A fitted model's guesses for known or invented materials (not calculations).

| Formula | Space group | Functional | Remark | Result |
|---|---|---|---|---|
| orthorhombic Ti$_2$VPd | No. 40 | ML-PBEsol+SOC | - | room-temperature resistivity 106 uOhm cm |
| a-Hf$_{26}$Ti$_{7.3}$O$_{66.7}$ | - | ML-r2SCAN with HSE06's shift | a learned potential made the glass; this method failed a lab check | estimated Tauc optical gap 4.31 eV |